Formula	Symmetry	Method	Result
GdHf3V4O12	R-3	ML-hybrid DFT (HSE06)	electronic part of the relative permittivity (ε_el) 5.2
Rb3La2V3O12	P213	ML-DFT (r2SCAN)	electronic part of the relative permittivity (ε_el) 3.2
Ba2CuTeO6	C2/m	ML-r²SCANh	electronic part of the relative permittivity (ε_el) 4.0
Ba6Y2Zr4O17	#194	ML-hybrid DFT (HSE06)	electronic part of the relative permittivity (ε_el) 3.8
LiSnON	P3m1	ML-DFT (r2SCAN)	clamped-ion permittivity ε_∞ computed with the r2SCAN functional 4.6
Li4GaRh3O8	#44	ML-DFT (r2SCAN)	electronic part of the relative permittivity (ε_el) 5.9
SrMn2O8	#70	ML-PBEsol+U, on the structure from r²SCAN+U	electronic part of the relative permittivity (ε_el) 5.8
ordered K1.5Rb0.5O	#62	ML-hybrid DFT (HSE06)	electronic part of the relative permittivity (ε_el) 2.9
AlAsO4	#82	ML-DFT (r2SCAN)	clamped-ion permittivity ε_∞ computed with the r2SCAN functional 2.3
Fe2ScSe4	#2	ML-r²SCAN and r²SCAN+rVV10	electronic part of the relative permittivity (ε_el) 13
NiV2O6·4H2O	#15	ML-hybrid DFT (HSE06)	electronic part of the relative permittivity (ε_el) 3.1
NiZn2(AsO4)2	P-1	ML-hybrid DFT (HSE06)	electronic part of the relative permittivity (ε_el) 3.3